Estimated by a model fitted to DFT

Compound & Method & Remark & Work of separation W$_{sep}$ [J/m²] \\
\hline
interface between Pb(111) and Li$_2$O(111) & estimated r²SCAN+rVV10 & this method failed a lab check: a work of adhesion's change between two substrates & 0.4 \\
interface between Na(110) and Nb$_2$O$_5$(110) & estimated r²SCAN+rVV10 & this method failed a lab check: a work of adhesion's change between two substrates & 1.4 \\
P6$_3$/mmc NiSb(10$\bar{1}$1)/Pnma BaCeO$_3$(010) junction & estimated r²SCAN+rVV10 & this method failed a lab check: work of separation & 1.3 \\
Fm-3m Rh(111) on Pnma IrSi(010) & estimated r²SCAN+rVV10 & - & 4.4 \\
P6$_3$/mmc Tl(10$\bar{1}$0)/C2/m TaTe$_2$(20$\bar{1}$) junction & estimated r²SCAN+rVV10 & - & 0.7 \\
interface between Ni(111) and Si-terminated W$_5$Si$_3$(110) & estimated r²SCAN+rVV10 & this method has passed no lab check, and failed one on pairs that react & 4.3 \\
interface between Na(110) and Hf-terminated SrHfO$_3$(101) & estimated r²SCAN+rVV10 & this method failed a lab check: a work of adhesion's change between two substrates & 0.8 \\
interface between Ni(111) and AlF$_3$(01$\bar{1}$2) & estimated r²SCAN+rVV10 & this method failed a lab check: a work of adhesion's change between two substrates & 0.4 \\
R$\bar{3}$c LaCuO$_3$(10$\bar{1}$4)/P4/mmm MnIr(112) junction & estimated r²SCAN+rVV10 & - & 3.5 \\
Pm$\bar{3}$n Mo$_3$Ga(111)/Pm$\bar{3}$m MgAu(111) junction & estimated r²SCAN+rVV10 & - & 3 \\
Fm$\bar{3}$m NiSi$_2$(111)/Pmc2$_1$ ScAlN$_2$(110) [wurtzite (10-10)] junction & estimated r²SCAN+rVV10 & this method failed a lab check: work of separation & 1.8 \\
P6$_3$/mmc MnSb(10$\bar{1}$1)/I4/mmm Th$_2$N$_2$Te(101) junction & estimated r²SCAN+rVV10 & this method failed a lab check: work of separation & 1.6 \\